Within ML-r2SCAN+U, Mn7In3Cu2Re3O29 [P1] is found to have an effective mass of holes of 6 m_e. The (001) surface plane of Si2OF5 [C2/m] was studied in ML-r2SCAN, where its VBM depth below vacuum equals 8.3 eV. Within ML-r2SCAN+rVV10 with HSE06 band edges, a body-centered cubic V(110)/orthorhombic Au2O3(010) Schottky contact (remark: this method failed a lab check) is found to have a barrier height ΦBn of 1.2 eV. The (10-1) surface plane of K8Sr8BiV7O32 [P1] was studied in ML-r2SCAN, where its VBM depth below vacuum equals 4.7 eV. BaHfZn6 [Pmm2] was studied in ML-r2SCAN, where its plasma frequency ωp equals 3.6 eV. Ba3Zn6Si4SeO20 [C2/m] was studied in ML-r2SCAN, where its total (electronic + ionic) dielectric constant equals 11. iron-hafnium-boron metallic glass (67 at.% Fe, 10 at.% Hf and 23 at.% B) was studied in ML-r2SCAN (remark: a learned potential made the glass; the modulus is about 15% above a fully relaxed glass's), where its Young's modulus E equals 169 GPa. AlGeTe3 [R-3] (carriers: holes) was studied in ML-HSE06 with spin-orbit coupling where it matters, averaged at 300 K, over all directions, where its avg. mh* at the HSE06 level equals 0.5 m_e. HfVAl6 [P4/mmm] was studied in ML-r2SCAN, where its estimated Eg equals 0.0 eV. amorphous gallium-germanium-sulfur (10 at.% Ga, 39 at.% Ge and 51 at.% S) was studied in ML-r2SCAN+D3 (remark: a learned potential made the glass), where its estimated band gap excluding tail states equals 1.7 eV. a Fe2P-type Pd2Si(10-10)/3R-CuCrO2(1-102) Schottky contact, fit 2 was studied in ML-r2SCAN+rVV10 with HSE06 band edges (remark: this method failed a lab check), where its barrier height ΦBn equals 1.8 eV. Li4AuSb [C2/m] was studied in ML-r2SCAN, where its formation enthalpy equals -0.6 eV atom⁻¹. Ti6RhZn5 [Cmmm] was studied in ML-r2SCAN, where its formation enthalpy equals -0.3 eV atom⁻¹. Within ML-r2SCAN, the HfO2–crystalline TiSbN2 interface (remark: a learned potential made the glass) is found to have a rigid work of separation of 1.5 J/m^2. Within ML-r2SCAN+rVV10, BaSc2Te4 [Pnma] is found to have an average electron effective mass of 0.5 m_e. W2ReSi [P42/mmc] was studied in ML-r2SCAN, where its plasma frequency ωp equals 4.8 eV.